Learned estimates of DFT results (not calculations)

With ML-r2SCAN on a learned potential's paths, we obtain for nitrogen vacancy (V$_{N}$) diffusion in Zr$_2$LiN$_3$ [P4$_2$/mnm, no. 136] (ion charge: -3, path: the easiest) a migration energy of 1.8 eV.